# Predictions of a model fitted to DFT for materials that may not exist

Mg2Fe4O9 (Cc) was studied in ML-r2SCAN+U+rVV10, where its crystal density equals 4.54 g/cm^3.
CuAu₃Zn₄ intermetallic (No. 166) was studied in ML-r²SCAN, where its universal anisotropy factor A_U equals 14.2.